Approximate values from a learned model for materials that may not exist:

Y2P2GeAs [P-6m2]; ML-r2SCAN; plasma energy 3.9 eV
SiS2 [P-3m1], vanadium on the Si site; an ML model of the study of a defect (r2SCAN+rVV10, against HSE06's band edges) (remark: further charges may be stable); defect formation enthalpy at mid-gap E_F under the growth conditions most favourable to the defect 0.5 eV